Task: estimate the ML-r2SCAN result for Ag2Pd3Rh5Au10 (Cmm2).
Answer: width of hyperbolic range 0.00 eV